Estimates, from a fitted model

# ML-estimated melting temperature [K]; ML-estimated volume per atom [Å³]; ML-estimated bulk modulus B [GPa]; ML-estimated elastic modulus [GPa]; ML-estimated thermal conductivity [W/(m K)]
SbBr5 (antimony(V) bromide) 320 36.6 7.8 11.8 0.79
VCl5 (vanadium(V) chloride) 320 26.2 10 14.9 1.28
Ba0.4Cd0.6F2 1300 15.30 63 66 1.64
CrPdPb 1100 18.72 80 63 5.2
As4Ir (P-1, #2) 1500 18.70 140 210 13.4
Ca3MoO6 2300 12.91 120 157 2.91
Li2CdGeTe4 880 30.1 30 28.7 1.65
RbNiI3 (P63/mmc) 880 35.2 16 18.3 0.66
Al5Cl9 440 27.6 10 13.8 2.16
Cu7Se4 1200 17.04 79 49.2 2.82
SrH5 610 10.93 27 44.1 2.90
Sr12Be17O29 2000 12.13 110 152 4.59
Cd2Ge 710 22.7 59 66 12.1
Nb4S4H14C14 670 11.75 18 27.0 7.1
MnAs3F17 370 14.55 15 16.5 1.65
FeSbAu 1100 18.24 100 88 9.6
Nb2Si 2700 16.25 190 295 27.5
Li6AsS5Cl 990 18.76 31 39.3 1.66
Sc2Se3 1800 23.9 56 82 2.88
TlI3 490 41.3 10 15.2 0.444
LuZn2Si2 1300 17.32 90 123 24.5
TiPt4 2000 14.96 250 278 29.3
Ho2Se3 (diholmium triselenide) 1900 27.1 60 73 1.98
BaPr2Se4 1800 28.6 55 71 1.05
DyY 1600 32.1 41 60 10.8
NdSm 1300 33.6 35 46.0 9.4